crystal & symmetry & functional & electron effective mass [m_0] \\
\hline
rhombohedral USc3In3S8 & R-3m & ML-r2SCAN+rVV10 & 3 \\
monoclinic C$_{11}$H$_{18}$F$_3$AsO$_3$ & No. 11 & ML-r2SCAN+rVV10 & 6 \\